# Machine-learning estimates for real and hypothetical materials (not first-principles results)

Formula & Theory & Remark & Young's modulus [GPa] \\
\hline
non-crystalline yttrium hafnium aluminum oxide (Y$_{0.46}$Hf$_{0.38}$Al$_{0.16}$O$_{1.69}$) & ML-r²SCAN+rVV10 & a learned potential made the glass & 130 \\